Calculated results with some random noise added

We ran approximate r²SCAN on interstitial Ar (Ar_i) diffusion in rutile GeO2 (net charge 0) and found that its migration energy barrier along the [0 0 1] direction is 0.13 eV. We ran approximate r²SCAN on Li migration by the interstitial mechanism in TiO2 in I41/amd (anatase, charge +1) and found that its E_mig for 3D diffusion is 0.81 eV.